Estimates, from a fitted model

# ML-estimated enthalpy of formation from the elements [eV per atom]; ML-estimated Debye temperature [K]
Ni3BN -0.22, 385
Al2CuSb -0.12, 310
Ba2TaMoAsO9 -2.67, 296
KRb6Nd2HBr14 -1.99, 132
Ba2.9Sr0.1AlSe4Cl -2.13, 203
Na3MoN3 -0.47, 389
WO2.5F0.5 -2.28, 336
monoclinic CaGeGaO4F (C2/c, No. 15) -2.68, 492